Formula, Space group, Case, Functional, Remark, Result
Cd3Ga5AsSe2S7, P1, -, ML-DFT-r2SCAN, -, high-frequency relative permittivity 6.05
Mo3V on amorphous SiO2, -, -, ML-DFT-r2SCAN, a learned potential made the glass; this method failed a lab check, gate electrode EWF 3.99 eV
"glassy SiBaLaAlOxNy (Si:Ba:La:Al = 66:20:8:6, O:N = 68:32)", -, -, ML-DFT-r2SCAN, a learned potential made the glass, low-frequency dielectric constant 10.0
AuNb3C2, "P63/mmc, no. 194", -, "ML-r2SCAN, quasi-harmonic to first order", -, direction-averaged linear expansion coefficient αL(300 K) computed with the r2SCAN functional 6.8 10⁻⁶/K
Ca4Ce2Te9, "P-3c1, no. 165", (0001) face, an ML model of the study of adsorption in HSE06+D4 (starting from r2SCAN's structures), -, ΔE_ads(H2O) at the HSE06-D4 level -0.72 eV
GaIn3NaP3TeSe, "Imm2, no. 44", -, ML-DFT-HSE06, -, estimated E_gap 1.20 eV
MgZnFe2F8, Pbcn, "(010) surface, from the bulk band edges", ML-r2SCAN+U, -, VBM depth below vacuum 5.67 eV
ZrCe3N, "P4/mbm, no. 127", -, ML-DFT-r2SCAN, -, incompressibility 66 GPa
orthorhombic FeAs2(010)/cubic Ge(110) stack, -, -, ML-r2SCAN+rVV10 with HSE06 band edges, -, VBM of FeAs2 relative to Ge -1.07 eV
"glassy SiAlZrOxNy (Si:Al:Zr = 59:31:10, O:N = 42:58)", -, -, ML-DFT-r2SCAN, a learned potential made the glass, low-frequency dielectric constant 9.6
Se8H16SnF6As4O4V, "P2/c, no. 13", -, ML-r2SCAN+rVV10, -, estimated E_gap 1.08 eV
Hg3Mg4Ge6P14, "I-4, no. 82", -, ML-DFT-r2SCAN, -, "κL (avg., isotopically pure, 300 K, r2SCAN-BTE) 2.81 W/(m·K)"
bcc Pd, -, Cu as a dilute alloying solute, ML-DFT-r2SCAN, -, impurity solution energy relative to its pure element -0.18 eV
YBaSe2F, "P4/mmm, no. 123", "(0 0 1) face, from the bulk band edges", ML-r2SCAN+rVV10, -, VBM depth below vacuum 4.57 eV
TlSbP2S6, "P21, no. 4", "neutral vacant S site, under sulfur-rich conditions", ML-r2SCAN+rVV10, -, formation energy E_f 1.02 eV
TiN(001)/ZnTiO3(10−14) (ilmenite type), -, -, ML-r2SCAN+rVV10 with HSE06 band edges, -, ΦBn 0.74 eV
AuCu3 on InAs(001), -, -, ML-DFT-r2SCAN, -, interfacial energy σ 0.84 J/m2
cubic ZrMo2(110) grown on tetragonal MgSb2O6(100), -, -, ML-r2SCAN+rVV10, this method failed a lab check, work of separation per unit area 4.79 J/m2
BiNaB2Se2S3, "P1, no. 1", -, ML-r2SCAN+rVV10, -, estimated E_gap 1.81 eV
ordered CdTe0.75S0.25, "Pmm2, no. 25", -, "ML-HSE06 with spin-orbit coupling where it matters, averaged at 300 K, over all directions", -, average hole effective mass (HSE06) 0.45 mₑ
Co3Ga12La6Ba2Ge, "P-6m2, no. 187", (20-21) face, ML-DFT-r2SCAN, -, r2SCAN Ead(H2O) -0.81 eV
AlP(110) covered by ScFe2, -, -, ML-DFT-r2SCAN, -, interfacial energy σ 0.95 J/m2
ReBa2LiN4, "P21/m, no. 11", vacant Li site, ML-DFT-HSE06, further charges may be stable, (0/1-) charge transition level above the VBM 0.55 eV
WMnMg2O6, "P-1, no. 2", -, ML-DFT-r2SCAN, -, εs 18.2